These calculated values have been blurred a little, so none is exact

Hf0.5Zr0.5O2 in hafnia's polar orthorhombic form, with Hf and Zr in alternate (001) planes, Sc on Hf's site next to Sr on Hf's site / approximate HSE06 (remark: the host may rearrange around Sc_Hf–Sr_Hf(+2); the host may rearrange around Sc_Hf–Sr_Hf(+1)) / transition level above valence band (+2/+1): 0.16 eV
α-quartz SiO2, phosphorus on the silicon site paired with phosphorus replacing a silicon atom / approximate HSE06 (remark: the host may rearrange around P_Si–P_Si(0); the host may rearrange around P_Si–P_Si(-2)) / position of the 0/-2 level above the VBM: 6.43 eV
rhombohedral LaAlO3, vacant Al site beside Sr in place of one La atom / approximate HSE06 (remark: the host may rearrange around Sr_La–v_Al(0)) / 0/-4 level relative to the VBM: 1.67 eV
wurtzite AlN, complex of a vacant Al site and a missing N atom / approximate HSE06 / thermodynamic +3/+2 level above the valence band: 0.79 eV
α-Al2O3, Si_Al-Zr_Al pair / approximate HSE06 / 0/-2 thermodynamic level (from VBM): 7.14 eV
β-Ga2O3, nearest-neighbor pair of a missing Ga atom and Ca in place of one Ga atom / approximate HSE06 (remark: Ca_Ga–v_Ga(-3) may not be converged; Ca_Ga–v_Ga(-4) may not be converged; Ca_Ga–v_Ga can rearrange into a lower defect) / thermodynamic -3/-4 level above the valence band: 2.69 eV
α-BeO, vacancy of Be next to a vacancy of Be / approximate HSE06 (remark: v_Be–v_Be(-3) may not be converged; v_Be–v_Be can rearrange into a lower defect) / thermodynamic charge transition level (-2/-3) from the valence band: 2.49 eV
wurtzite GaN, Be_Ga-Cd_Ga pair / approximate HSE06 (remark: the host may rearrange around Be_Ga–Cd_Ga(+1)) / position of the +1/-1 level above the VBM: 0.55 eV
MgO (Fm-3m), Na on Mg's site next to Sc on Mg's site / approximate HSE06 (remark: at or just beyond a band edge in HSE06) / transition level for 0/-1 relative to the VBM: 7.2 eV
zircon, ZrSiO4, complex of F at an O site and Y replacing a Zr atom / approximate HSE06 / transition level above valence band (+1/0): 0.2 eV
4H-SiC, Ti on Si's site next to interstitial F / approximate HSE06 / +1/-1 ionization level above the VBM: 1.79 eV
monoclinic HfO2 (P21/c), Ba on Hf's site next to Y on Hf's site / approximate HSE06 (remark: Ba_Hf–Y_Hf(0) has rearranged away from the named sites; the host may rearrange around Ba_Hf–Y_Hf(0); Ba_Hf–Y_Hf(-1) has rearranged away from the named sites; the host may rearrange around Ba_Hf–Y_Hf(-1)) / ε(0/-1) referenced to the valence band edge: 0.81 eV